Formula; Space group; Theory; Remark; Result
bilayer PbO; -; ML-r²SCAN+rVV10; this method failed a lab check; work of separation 0.352 J/m²
non-crystalline Sn₀.₂₂Ge₀.₄₉Sb₀.₀₃Te₀.₂₆; -; ML-r²SCAN+rVV10; a learned potential made the glass; formation energy 0.07 eV/atom
Sn7GeO16; Immm; an ML model of an optimally tuned hybrid with spin-orbit coupling; -; predicted band gap 3.64 eV
Cu (001) bonded to SrF₂ (111) (fluorite structure); -; ML-r²SCAN+rVV10 with HSE06 band edges; -; electron barrier 3.39 eV